Please note that all values here are machine-learned estimates of the indicated method's results, not actual calculations or measurements. Some random noise has been added.

The estimated DFT (r2SCAN) result for the segregation energy (final minus initial energy as the dopant leaves the semiconductor interior for the best interface site) of C at a site normally held by Si at the interface of SiGe(001) with an overlayer of Hf$_{5}$Ge$_{3}$ (remark: an idealized interface) is about -2.06 eV.
In this work, the segregation energy per dopant atom for In on the Si sublattice at the boundary between SiGe(110) and a film of YSi (CrB type) (remark: an idealized interface) at the estimated DFT (r2SCAN) level is -0.6 eV.
When the Cu(001)/TiSi-terminated Ti$_{5}$Si$_{3}$(10$\bar{1}$1) stack with Cl impurities at 9.0e14 cm⁻² between the layers (remark: this method has passed no lab check, and failed one on pairs that react) is treated with estimated r2SCAN+rVV10, the relaxed interfacial work of separation is 0.89 J/m2.
We consider Ag on Si's site next to interstitial C in 4H-SiC (P63mc), for which the estimated hybrid DFT (HSE06) binding energy Eb (> 0 is attractive) for neutral defects is about 1.94 eV.
In the case of C on the Si sublattice at an interface site in the VPt$_{3}$/SiGe(001) stack (remark: an idealized interface), the dopant segregation energy (positive if the dopant prefers the semiconductor interior to every interface site) from estimated DFT (r2SCAN) is about -0.1 eV.
Result for the Yb (fcc)/Si(110) interface with a single Al interstitial (remark: an idealized interface), estimated DFT (r2SCAN) level, interfacial segregation energy (energy at the preferred interface site, taking the semiconductor interior as zero): -2.6 eV.
